Machine-learning estimates, not calculations

Calculations on As incorporated on the O sublattice next to Se incorporated on the O sublattice (As_O–Se_O) in β-Ga2O3 with ML-DFT-HSE06 (remark: shallow levels aren't counted) yield a transition level below conduction band (+6/+5) of 3.81 eV.